Machine-learning estimates, not calculations

ML-estimated r2SCAN+rVV10 predicts that hexagonal NiSb(0001) with a hexagonal ZrTe(10-11) overlayer has a work of separation (WoS) of 3.1 J/m². ML-estimated r2SCAN+rVV10 gives GeO2(0001) (quartz type) covered by Ce(001) (remark: this method failed a lab check: a work of adhesion's change between two substrates) an interfacial cleavage energy of 1 J/m². ML-estimated r2SCAN+rVV10 gives P63/m Nb3Se4(11-20) on P4/nmm LiOH(001) (remark: this method failed a lab check: work of separation) a work of separation (WoS) of 0.2 J/m².